Estimates, from a fitted model

Columns: ML-estimated electronic dielectric constant; ML-estimated coefficient of thermal expansion [10⁻⁶/K]
iron cobalt silver oxide Fe₁₂Co₂Ag₂O₂₂ (R3̄m, No. 166): 6.2 8.7
CaGaF5: 1.94 8.9
CsLaTi2O6: 4.95 11.1
cesium yttrium sulfide CsYS₂: 4.57 15.0
dysprosium ruthenium oxide Dy₂Ru₂O₇: 6.8 7.0
barium magnesium gadolinium oxide Ba₂Mg₂Gd₁₂O₂₂: 4.22 11.4
lithium aluminum gallium oxide LiAl₀.₁Ga₀.₉O₂: 2.93 12.1
KFe(WO4)2: 3.57 10.3
MgIn2Ge2O8: 3.42 6.7
SrGa2In2O7 (R32): 3.39 7.3
magnesium cobalt oxide Mg₀.₈Co₀.₂O (Fm3̄m, No. 225): 3.29 11.7
Ge3As4: 15.0 10.4
NaCdP: 9.1 23.9
Ag14Sn3As2Se15: 8.8 17.4
Cu3C6N10: 3.79 28.1
Fe₂SeO₂: 7.6 14.7
samarium yttrium fluoride Sm₀.₀₄Y₀.₉₆F₃: 2.38 15.6
aluminum fluoride AlF₂ (P4₂/mnm, No. 136): 2.38 15.3
manganese iridium sulfide MnIr₂S₄: 10.6 6.9
lead zirconium titanium oxide PbZr₀.₁₂Ti₀.₈₈O₃: 5.8 6.4
rubidium strontium oxide Rb₂Sr₂O₃: 3.10 17.9
K₂Mn₃Cl₈O₂₆: 2.89 37.1
lithium nickel fluoride LiNiF₃: 2.18 19.6
Ba₂Ni(ClO)₂: 3.85 19.0
Ba2Sc4SnS10: 6.3 12.3
Ga0.9Y0.1P: 9.4 5.8
lanthanum yttrium oxide La₁.₉Y₀.₁O₃: 3.97 11.0
LaHoS3: 6.8 11.9
indium hydride In₂H₆: 4.67 24.7
ordered Al₀.₇₅In₀.₂₅As: 8.8 5.0
calcium copper titanium sulfide CaCu₃Ti₄S₁₂ (Im3̄, No. 204): 13.1 13.3
magnesium carbide Mg₂C: 7.7 10.7